Estimated by a model fitted to DFT

We ran ML-predicted r²SCAN+rVV10 on orthorhombic YSi(010) deposited on rhombohedral Sb(0001) and found that its work of separation is 1.21 J/m². We ran ML-predicted r²SCAN+rVV10 on Al(111)/NaTaO3(001) (remark: this method failed a lab check: a work of adhesion's change between two substrates) and found that its work of separation is 0.96 J/m². When cubic ScPt(110) deposited on tetragonal TiAlN2(110) [rock salt (100)] is calculated with ML-predicted r²SCAN+rVV10, the work of separation is 1.7 J/m². When monoclinic HfS3(001) deposited on cubic BaSnO3(110) is calculated with ML-predicted r²SCAN+rVV10, the work of separation is 0.34 J/m². When cubic YbIn(110) deposited on hexagonal La(0001) is calculated with ML-predicted r²SCAN+rVV10, the work of separation is 1.78 J/m². When Pb(001) on In2O3(11−20) (corundum structure) is calculated with ML-predicted r²SCAN+rVV10 (remark: this method failed a lab check: a work of adhesion's change between two substrates), the work of separation is 0.76 J/m². We ran ML-predicted r²SCAN+rVV10 on cubic Li(100) deposited on monoclinic LaVO4(001) (remark: this method failed a lab check: work of separation) and found that its work of separation is 1.44 J/m². We ran ML-predicted r²SCAN+rVV10 on cubic Pb(110) deposited on trigonal MgCl2(0001) (remark: this method failed a lab check: work of separation) and found that its work of separation is 0.19 J/m². We ran ML-predicted r²SCAN+rVV10 on hexagonal NbN(10-11) deposited on orthorhombic ZrSi2(001) and found that its work of separation is 3 J/m². We ran ML-predicted r²SCAN+rVV10 on trigonal SiTe2(10-10) deposited on tetragonal CuAlSe2(101) (remark: this method failed a lab check: work of separation) and found that its work of separation is 0.38 J/m². We ran ML-predicted r²SCAN+rVV10 on orthorhombic TiB(001) deposited on tetragonal PtS(101) (remark: this method failed a lab check: work of separation) and found that its work of separation is 3.26 J/m². We ran ML-predicted r²SCAN+rVV10 on tetragonal TaP(001) deposited on hexagonal C(0001) and found that its work of separation is 1.7 J/m². When P63/mmc Mg(10-11) on Fm-3m Rb2Te(111) is calculated with ML-predicted r²SCAN+rVV10 (remark: this method failed a lab check: work of separation), the work of separation is 0.28 J/m². When tetragonal NbRu(101) deposited on tetragonal BaHI(001) is calculated with ML-predicted r²SCAN+rVV10 (remark: this method failed a lab check: work of separation), the work of separation is 0.83 J/m². We ran ML-predicted r²SCAN+rVV10 on Im-3m Ir3Ge7(100) on P42/mnm MnO2(100) (remark: this method failed a lab check: work of separation) and found that its work of separation is 1.59 J/m². We ran ML-predicted r²SCAN+rVV10 on tetragonal AgGaSe2(110) deposited on cubic CaO(100) and found that its work of separation is 0.53 J/m². We ran ML-predicted r²SCAN+rVV10 on Im-3m Na(110) on Fd-3m LaRh2(110) and found that its work of separation is 1.24 J/m². When tetragonal ZnSnSb2(110) deposited on cubic ZrCoBi(110) is calculated with ML-predicted r²SCAN+rVV10, the work of separation is 2.08 J/m². When orthorhombic NiGe(101) deposited on rhombohedral KYS2(10-14) is calculated with ML-predicted r²SCAN+rVV10 (remark: this method failed a lab check: work of separation), the work of separation is 1.08 J/m². We ran ML-predicted r²SCAN+rVV10 on Pm-3m HoTl(100) on Fm-3m AgCl(100) (remark: this method failed a lab check: work of separation) and found that its work of separation is 2.14 J/m². When tetragonal HfSiO4(110) deposited on cubic TmN(100) is calculated with ML-predicted r²SCAN+rVV10, the work of separation is 0.76 J/m². We ran ML-predicted r²SCAN+rVV10 on hexagonal YGa2(10-11) deposited on rhombohedral B6As(01-12) (remark: this method failed a lab check: work of separation) and found that its work of separation is 2.34 J/m². We ran ML-predicted r²SCAN+rVV10 on orthorhombic SrZnO2(100) deposited on rhombohedral MgPSe3(0001) and found that its work of separation is 0.31 J/m². We ran ML-predicted r²SCAN+rVV10 on hexagonal AlN(10-10) deposited on tetragonal YPO4(110) and found that its work of separation is 1.11 J/m².